Pd4Pt3Zn [C2/m] / ML-r2SCAN / minimum plasma frequency 3.42 eV
Immm CsS(101) on a Pnma scandium aluminate (001) substrate, coincidence cell 2 / ML-r²SCAN+rVV10 with HSE06 band edges / conduction band offset Ec(film) − Ec(substrate) -1.86 eV
La4Ga [I4/m] / ML-r2SCAN / incompressibility K 32 GPa
CuMgO4Pd [Imma] / ML-r2SCAN / average speed of sound 3.38 km s⁻¹
Al2Cl16Co3KRh [P21] / ML-r²SCAN+U+rVV10 / effective mass of holes in the c direction 12.7 m_e
Cl2F2Mn [P-1] / ML-r²SCAN+U+rVV10 and HSE06 / IIR of the strongest band 634 km/mol
a-SiC0.203N0.063 (ρ = 2.650 g/cm³) / ML-r²SCAN with HSE06's shift (remark: a learned potential made the glass; this method failed a lab check) / refractive index at 633 nm 3.84
AuCu2Ge2Pd4Pt [Cmc21] / ML-r2SCAN / cell volume per atom 14.8 Å3/atom